Sr2YbInI3 [P4/mmm] was studied in ML-r2SCAN+rVV10, where its predicted band gap equals 0.00 eV.
Within ML-DFT-r2SCAN, the (0001) surface of Ca2Hf7O16 [R-3] (from the bulk band edges) is found to have an ionization energy of 6.63 eV.
a trigonal CsTh$_{2}$AsN$_{2}$(0001) slab [P$\bar{3}$m1] was studied in ML-r2SCAN+rVV10, where its ionization energy equals 1.21 eV.
a-Ga$_{0.1}$Ge$_{0.1}$Te$_{0.42}$S$_{0.38}$ was studied in ML-DFT-HSE06 (remark: a learned potential made the glass), where its predicted gap without tail states equals 1.57 eV.
an orthorhombic KIr$_{2}$O$_{4}$(001) slab [Pmmn] was studied in ML-RPBE, where its adsorption energy of O by RPBE equals 2.87 eV.
Cr4TiSe8 [P-3m1] was studied in ML-DFT-r2SCAN, where its predicted band gap equals 0.00 eV.
amorphous As21Sn14Se43Te22 was studied in ML-DFT-HSE06 (remark: a learned potential made the glass), where its predicted gap without tail states equals 1.64 eV.
Within ML-r2SCAN+rVV10, monoclinic thorium(III) chloride (ThCl$_{3}$) [C2/m] is found to have a bulk modulus of 23.1 GPa.